Approximate values from a learned model for real and hypothetical materials (not simulated directly)

triclinic NaLa2SmTa2O8F4 in P-1 by ML-r2SCAN → incompressibility 107 GPa
hexagonal Hf5Si3 (10-10) on top of rock-salt ThP (100) by ML-r2SCAN+rVV10 (remark: this method failed a lab check) → ideal work of separation 2.6 J/m²
bilayer YP2Se by ML-r2SCAN+rVV10 (remark: this method failed a lab check) → W_sep 0.37 J/m²
Ni(001) on CaWO4(001) (scheelite structure) by ML-r2SCAN+rVV10 with HSE06 band edges → Ec − EF at the interface 1.4 eV
monoclinic RbMnV4O12 in Cm by ML-r2SCAN+U → CBM effective mass 7 m_e
a-Co77Al6B17 by ML-r2SCAN (remark: a learned potential made the glass) → material density 8.1 g/cm^3
orthorhombic Sr2HfO3 in Immm by ML-r2SCAN → formation energy per atom -2.9 eV atom⁻¹
SrPdGa4 in Amm2, (104) surface by ML-RPBE → DFT (RPBE) adsorption energy for C* 3.3 eV
triclinic Mg3TiZn2Rh2O10 in P1 by ML-r2SCANh (remark: without LO-TO splitting) → top zone-centre optical mode 675 cm^-1
tetragonal FrSr2Nb3O10 in P4/mmm, temperature: 300 K by ML-r2SCAN → lattice thermal conductivity without isotope scattering 3.1 W m⁻¹ K⁻¹
amorphous Co67Si33 oxynitride with 52% N by ML-r2SCAN+rVV10 (remark: a learned potential made the glass) → material density 4.5 g/cm^3
trigonal Mg3W4Se4S4I6 in P-3 by ML-r2SCAN+rVV10 → formation energy per atom -0.9 eV atom⁻¹
junction between InAs and Ga0.0625Al0.9375Sb on a (001) InP substrate by ML-HSE06 + SOC (remark: this method failed a lab check) → valence band lineup (first layer measured from the second layer) -0.3 eV
monoclinic VC10O6N3H8 in C2 by ML-r2SCAN+rVV10 → formation energy per atom -0.5 eV atom⁻¹
I-42d SiO2(001) on Pnma P2O5(100), fit 2 by ML-r2SCAN+rVV10 (remark: this method failed a lab check) → ideal work of separation 1.0 J/m²
cubic NaEuRhH6 (110) in F-43m by an ML model of the study of adsorption in HSE06+D4 (starting from r2SCAN's structures) → HSE06-D4 Ead of H -0.1 eV
non-crystalline La11As29Te45S15 by ML-r2SCAN with HSE06's shift (remark: a learned potential made the glass; this method failed a lab check) → estimated optical gap E_opt from Tauc extrapolation 0.9 eV
tetragonal BaTiO3 (100) covered by zinc-blende ZnTe (110) by ML-r2SCAN+rVV10 with HSE06 band edges → valence band lineup (film measured from the substrate) 2.4 eV
monoclinic MnNb2C3 in C2/m by ML-r2SCAN, quasi-harmonic to first order → direction-averaged linear expansion coefficient αL(300 K) computed with the r2SCAN functional 7 10⁻⁶/K
MgCoGa3 in P4332 by ML-r2SCAN → estimated bandgap 0.0 eV
Y2MgGe2 in P4/mbm, (201) surface by ML-r2SCAN → work function Φ 3.7 eV
spinel ZnAl2S4 (110) on top of brownmillerite Ba2In2O5 (100) by ML-r2SCAN+rVV10 (remark: this method failed a lab check) → ideal work of separation 1.8 J/m²
Ca2ZrTiGe2O10 in P-1, (110) surface, from the bulk band edges by ML-r2SCAN → VBM depth below vacuum 7.4 eV
orthorhombic Al2SiO5 in Pnma, silicon-site nitrogen, under the most favorable growth conditions for the defect by ML-r2SCAN with HSE06 band edges (remark: further charges may be stable) → formation energy for EF in the middle of the band gap 7.2 eV
KIn3As2Se2 in I-4m2, (105) surface, from the bulk band edges by ML-HSE06 → VBM depth below vacuum 5.0 eV
CuSi2As4Pd in I-4m2 by ML-r2SCAN+rVV10 → formation energy per atom -0.1 eV atom⁻¹
non-crystalline In28Te39Se33 by ML-r2SCAN with HSE06's shift (remark: a learned potential made the glass; this method failed a lab check) → estimated optical gap E_opt from Tauc extrapolation 0.9 eV
Ga3Be on amorphous Al2O3 by ML-r2SCAN (remark: a learned potential made the glass; this method failed a lab check) → EWF 3.9 eV
tetragonal Li6Mn2ON2S (102) in P4mm, from the bulk band edges by ML-HSE06 → VBM depth below vacuum 3.5 eV
ErNi3CuB in P6/mmm by ML-r2SCAN → ρ(300 K) 16 uOhm cm
Sr3Ga2CrO9 in P-3m1 by ML-HSE06 → estimated bandgap 0.8 eV
Dy2Mn12As7 in P-6 by ML-r2SCAN → formation energy per atom -0.6 eV atom⁻¹